Estimated by a model fitted to DFT

formula & space group & case & functional & remark & result \\
\hline
silicon (Si) & - & C at an interstitial site paired with vanadium at an interstitial site & estimated HSE06 & shallow levels aren't counted & (0/−) level relative to the valence band maximum 1.06 eV \\
2H-MoS2 & P63/mmc & Sc occupying one Mo site and Se occupying one S site on neighbouring sites & ML-HSE06 & shallow levels aren't counted & thermodynamic charge transition level (-1/-2) from the valence band 0.65 eV \\
α-Al2O3 & - & nearest-neighbor pair of a Co_i interstitial and a Cu_Al substitution & ML-estimated HSE06 & shallow levels aren't counted & transition level above valence band (-1/-2) 7.53 eV \\
cubic GaAs & - & H at an interstitial site with a single Ge atom replacing Ga as its nearest neighbour & ML-HSE06 & shallow levels aren't counted & position of the +2/0 level above the VBM 0.37 eV \\
tetragonal rutile SnO2 & - & Al_Sn-Li_Sn pair & ML-HSE06 & shallow levels aren't counted & energy of the 0/-1 transition above the valence band top 1.21 eV \\
C & Fd-3m & one Br atom in place of a host C atom immediately neighbouring substitutional Br on the C site & surrogate HSE06 & shallow levels aren't counted & energy of the 0/-1 transition above the valence band top 4.62 eV \\
baddeleyite-type HfO2 & - & defect pair of a missing O atom and interstitial vanadium & ML-estimated HSE06 & shallow levels aren't counted & (2+/1+) CTL above the VBM 3.41 eV \\
monoclinic ZrO2 & P21/c & Ca_Zr-W_Zr pair & surrogate HSE06 & shallow levels aren't counted & energy of the -2/-3 transition above the valence band top 5.19 eV \\